Estimated by a model fitted to DFT

Q: What does surrogate r2SCAN+rVV10 give for Pm-3m HoRh(110) on I41md NbP(001)?
A: The work of separation is 3.51 J/m².

Task: estimate the surrogate r2SCAN+rVV10 result for sodium oxide (111) (Fm-3m) on a BaO2H2(001) (P21/c) substrate.
Answer: work of separation 0.81 J/m²

Q: What does surrogate r2SCAN+rVV10 give for InGaO3(11-20) (P63/mmc) on a rhodium(III) sulfide (100) (Pbcn) substrate?
A: The work of separation is 1.28 J/m².

Q: What does surrogate r2SCAN+rVV10 give for V8N(110) (P42/mnm) on a titanium(10-10) (P63/mmc) substrate?
A: The work of separation is 4.63 J/m².

Q: What does surrogate r2SCAN+rVV10 give for Cmcm CaAg(010) on Cmcm HfGe2(021)?
A: The work of separation is 1.67 J/m².

Q: What does surrogate r2SCAN+rVV10 give for thorium oxysulfide (001) (P4/nmm) on an indium antimonide (110) (F-43m) substrate?
A: The work of separation is 0.25 J/m².

Q: What does surrogate r2SCAN+rVV10 give for R-3m PdCoO2(0001) on I-4 Ti3Ge(101)?
A: The work of separation is 5.48 J/m².

Q: What does surrogate r2SCAN+rVV10 give for RuAl2(111) (Fddd) on a germanium monosulfide (001) (Pnma) substrate?
A: The work of separation is 1.23 J/m².

Task: estimate the surrogate r2SCAN+rVV10 result for Fm-3m Al(110) on R-3m BaSiF6(10-10) (remark: this method failed a lab check: work of separation).
Answer: work of separation 0.25 J/m²

Task: estimate the surrogate r2SCAN+rVV10 result for the tin(100)/zirconia(111) (baddeleyite structure) interface (remark: this method failed a lab check: a work of adhesion's change between two substrates).
Answer: work of separation 0.46 J/m²

Q: What does surrogate r2SCAN+rVV10 give for trivanadium silicide (100) (Pm-3n) on a gadolinium niobate (110) (C2/c) substrate (remark: this method failed a lab check: work of separation)?
A: The work of separation is 2.08 J/m².

Task: estimate the surrogate r2SCAN+rVV10 result for I4/mcm Ta5Si3(101) on I4/mmm KAgO(101) (remark: this method failed a lab check: work of separation).
Answer: work of separation 2.04 J/m²

Task: estimate the surrogate r2SCAN+rVV10 result for Ti3InN(100) (Pm-3m) on a dicalcium germanide (100) (Pnma) substrate (remark: this method failed a lab check: work of separation).
Answer: work of separation 2.14 J/m²

Q: What does surrogate r2SCAN+rVV10 give for I4/mmm Pt2Si(112) on Pnma LaLuO3(100) (remark: this method failed a lab check: work of separation)?
A: The work of separation is 1.69 J/m².

Q: What does surrogate r2SCAN+rVV10 give for tantalum(110) (Im-3m) on a silver indium sulfide (101) (I-42d) substrate (remark: this method failed a lab check: work of separation)?
A: The work of separation is 3.09 J/m².

Q: What does surrogate r2SCAN+rVV10 give for Fm-3m LaSe(100) on Fd-3m Co3O4(100) (remark: this method failed a lab check: work of separation)?
A: The work of separation is 3.91 J/m².

Q: What does surrogate r2SCAN+rVV10 give for HoRh(110) (Pm-3m) on a zinc selenide (110) (F-43m) substrate (remark: this method failed a lab check: work of separation)?
A: The work of separation is 1.69 J/m².

Q: What does surrogate r2SCAN+rVV10 give for F-43m AlAs(110) on P21/c La2Si2O7(011)?
A: The work of separation is 0.99 J/m².

Task: estimate the surrogate r2SCAN+rVV10 result for tantalum triselenide (001) (P21/m) on a KHoS2(0001) (R-3m) substrate (remark: this method failed a lab check: work of separation).
Answer: work of separation 0.34 J/m²

Task: estimate the surrogate r2SCAN+rVV10 result for La(001) on VN(001) (rock salt structure) (remark: this method has passed no lab check, and failed one on pairs that react).
Answer: work of separation 2.03 J/m²

Q: What does surrogate r2SCAN+rVV10 give for PrMg2(100) (Fd-3m) on a Ba3TiS5(001) (I4/mcm) substrate (remark: this method failed a lab check: work of separation)?
A: The work of separation is 1.05 J/m².

Q: What does surrogate r2SCAN+rVV10 give for R-3c MgCO3(10-14) on I4/mcm BaTe2(100)?
A: The work of separation is 0.41 J/m².

Q: What does surrogate r2SCAN+rVV10 give for the ruthenium aluminide (110)/lithium tantalate (11−20) (lithium niobate structure) interface (remark: this method failed a lab check: a work of adhesion's change between two substrates)?
A: The work of separation is 1.95 J/m².

Task: estimate the surrogate r2SCAN+rVV10 result for palladium monotelluride (0001) (P63/mmc) on a TbHg(110) (Pm-3m) substrate.
Answer: work of separation 2.4 J/m²